A fitted model's guesses for possibly hypothetical materials (not first-principles results).

crystal & functional & remark & electron barrier from the first layer into the second [eV] \\
\hline
Ga₀.₁₈₇₅In₀.₈₁₂₅As/GaSb₀.₇₅P₀.₂₅ heterojunction on a (001) InP substrate & ML-HSE06+SOC & this method failed a lab check & 0.87 \\
In0.875Ga0.125As/Al0.625Ga0.375As0.6875P0.3125 on Ge(110) & ML-HSE06+SOC & this method failed a lab check & 0.76 \\
Ga₀.₅₆₂₅In₀.₄₃₇₅As/Ga₀.₆₈₇₅Al₀.₃₁₂₅As heterojunction on a (110) Ge substrate & ML-HSE06+SOC & this method failed a lab check & 0.51 \\
ZnO/Ga₀.₁₈₇₅Al₀.₈₁₂₅N heterojunction on a (0001) GaN substrate & ML-HSE06+SOC & this method failed a lab check & 1.40 \\
In0.6875Ga0.3125As0.1875P0.8125/Si0.125Ge0.84375Sn0.03125 on GaAs(001) & ML-HSE06+SOC & this method failed a lab check & 0.09 \\
In₀.₇₅Al₀.₂₅As₀.₈₇₅Sb₀.₁₂₅/In₀.₈₁₂₅Ga₀.₁₈₇₅As₀.₈₇₅Sb₀.₁₂₅ heterojunction on a (110) AlSb substrate & ML-HSE06+SOC & this method failed a lab check & -0.27 \\
Ga₀.₈₁₂₅Al₀.₁₈₇₅Sb/Ga₀.₂₅In₀.₇₅P heterojunction on a (001) InAs substrate & ML-HSE06+SOC & this method failed a lab check & -0.61 \\
Sn₀.₁₂₅Ge₀.₈₇₅/Ge₀.₂₅Si₀.₇₅ heterojunction on a (110) Si substrate & ML-HSE06+SOC & this method failed a lab check & 0.19 \\
GaSb₀.₁₈₇₅As₀.₈₁₂₅/AlP₀.₃₇₅As₀.₆₂₅ heterojunction on a (110) GaAs substrate & ML-HSE06+SOC & this method failed a lab check & -0.06 \\
Al0.0625Ga0.9375As/Si0.0625Ge0.9375 on AlP0.6875Sb0.3125(001) & ML-HSE06+SOC & this method failed a lab check & -0.02 \\
Ga₀.₁₂₅In₀.₈₇₅As/Zn₀.₃₇₅Cd₀.₁₈₇₅Mg₀.₄₃₇₅S₀.₄₃₇₅Se₀.₅₆₂₅ heterojunction on a (001) InP substrate & ML-HSE06+SOC & this method failed a lab check & 0.86 \\
In₀.₂₅Ga₀.₇₅As₀.₇₅Sb₀.₂₅/In₀.₅₆₂₅Al₀.₄₃₇₅As₀.₉₃₇₅Sb₀.₀₆₂₅ heterojunction on a (001) InP substrate & ML-HSE06+SOC & this method failed a lab check & 0.23 \\